Q: What does ML-HSE06 give for Sn12H13O9Cs [P-1, No. 2]?
A: The estimated bandgap is 2.50 eV.